crystal  symmetry  method  bulk modulus [GPa]
Sr2Pd2Sn  Fdd2  ML-DFT (r2SCAN)  54
C15H16BrNO5  P-1, triclinic  ML-r²SCAN+rVV10  13.7
Li6Mg14Mn17Al11 intermetallic  Pmm2, orthorhombic  ML-DFT (r2SCAN)  58
Sr7TiN6  Ibam  ML-DFT (r2SCAN)  70
NaMg2Au4 intermetallic  P3m1, trigonal  ML-DFT (r2SCAN)  72
Sc12Ta3MnC3S15  P2/c, monoclinic  ML-DFT (r2SCAN)  102
La2Sc6GaSe3S4  P4/mmm, tetragonal  ML-r²SCAN+rVV10  89
Ca2Zn4In11 intermetallic  P4/mmm, tetragonal  ML-DFT (r2SCAN)  48.7
MoMn4SiC  Cmc2_1, orthorhombic  ML-DFT (r2SCAN)  137
NbVRu2Sb2 (niobium vanadium ruthenium antimonide)  R-3m, rhombohedral  ML-r²SCAN+rVV10  180
B1 cadmium selenide  -  ML-DFT (r2SCAN)  68
Sr6Li4ThO11 (strontium lithium thorium oxide)  Cmmm, orthorhombic  ML-DFT (r2SCAN)  87